Surrogate-model predictions

Crystal & Theory & Remark & Work of separation [J/m2] \\
\hline
cubic Cr3Si (111) on cubic Ir (100) & ML-estimated r2SCAN+rVV10 & - & 5.93 \\
orthorhombic Nb2C (201) on cubic RuAl (100) & ML-estimated r2SCAN+rVV10 & - & 6.32 \\
cubic Au (100) on cubic SrF2 (110) & ML-estimated r2SCAN+rVV10 & this method failed a lab check: work of separation & 0.52 \\
P63/mmc Ti(0001) on I-42m Cu2CdGeTe4(001) & ML-estimated r2SCAN+rVV10 & this method failed a lab check: work of separation & 2.7 \\
hexagonal NbGe2 (10-10) on hexagonal NbN (10-10) & ML-estimated r2SCAN+rVV10 & - & 2.04 \\
Im-3m W(110) on P-421m AgYTe2(100) & ML-estimated r2SCAN+rVV10 & this method failed a lab check: work of separation & 2.02 \\
cubic HfW2 (111) on cubic AcH2 (111) & ML-estimated r2SCAN+rVV10 & - & 2.48 \\
trigonal PtTe2 (0001) on hexagonal V2AlC (0001) & ML-estimated r2SCAN+rVV10 & - & 2.37 \\
cubic CoSi (100) on hexagonal VP (10-10) & ML-estimated r2SCAN+rVV10 & - & 2.82 \\
cubic TiN (100) on tetragonal Cs2HgO2 (101) & ML-estimated r2SCAN+rVV10 & this method failed a lab check: work of separation & 0.65 \\
tetragonal TiAl3 (112) on cubic Co (100) & ML-estimated r2SCAN+rVV10 & - & 4.04 \\
orthorhombic ThSe2 (001) on hexagonal BN (0001) & ML-estimated r2SCAN+rVV10 & - & 0.3 \\
cubic ZnS (100) on monoclinic Bi2In4S9 (001) & ML-estimated r2SCAN+rVV10 & - & 0.62 \\
cubic YB6 (110) on orthorhombic ScSi (010) & ML-estimated r2SCAN+rVV10 & - & 3.4 \\
rhombohedral CaMgC2O6 (10-11) on rhombohedral ZnPtF6 (01-12) & ML-estimated r2SCAN+rVV10 & - & 0.73 \\
Fm-3m Pd(110) on Fd-3m Si(111) & ML-estimated r2SCAN+rVV10 & this method failed a lab check: work of separation & 3.87 \\
cubic YB6 (111) on tetragonal AlGaAs2 (100) [zincblende (110)] & ML-estimated r2SCAN+rVV10 & this method failed a lab check: work of separation & 1 \\
Pm-3m HfRu(110) on Fm-3m ErAs(100) & ML-estimated r2SCAN+rVV10 & - & 2.33 \\
orthorhombic YSi (010) on cubic NbO (110) & ML-estimated r2SCAN+rVV10 & - & 1.99 \\
hexagonal Ti2GaN (0001) on W (110) [Pm-3n] & ML-estimated r2SCAN+rVV10 & - & 5.29 \\
orthorhombic Nb5B6 (010) on hexagonal Mg (0001) & ML-estimated r2SCAN+rVV10 & - & 2.76 \\
tetragonal TeO2 (101) on rhombohedral B (10-11) & ML-estimated r2SCAN+rVV10 & - & 2.96 \\
cubic RhSi (100) on tetragonal NbTe4 (100) & ML-estimated r2SCAN+rVV10 & - & 0.99 \\
orthorhombic Pd2B (101) on cubic Ti3AlC (111) & ML-estimated r2SCAN+rVV10 & - & 4.32 \\
P4/nmm Bi2OS2(001) on Fm-3m RbBr(100) & ML-estimated r2SCAN+rVV10 & - & 0.23 \\
I4/mmm In(110) on Pm-3m SrMnO3(100) & ML-estimated r2SCAN+rVV10 & this method failed a lab check: work of separation & 1.73 \\
Fm-3m Cu(100) on P63/mmc Mg(10-10) & ML-estimated r2SCAN+rVV10 & - & 2.43 \\
orthorhombic Cu3Sn (100) on cubic PbTe (111) & ML-estimated r2SCAN+rVV10 & this method failed a lab check: work of separation & 0.65 \\
orthorhombic ZrSi (001) on orthorhombic MoGe2 (001) & ML-estimated r2SCAN+rVV10 & - & 2.83 \\
Pm-3m SrTl(111) on Cmcm Zr3AlN(001) & ML-estimated r2SCAN+rVV10 & - & 1.82 \\
hexagonal Cr2AlC (0001) on tetragonal MoO2 (001) & ML-estimated r2SCAN+rVV10 & - & 3.23 \\
cubic Ta (110) on cubic TbHg (111) & ML-estimated r2SCAN+rVV10 & - & 2.96 \\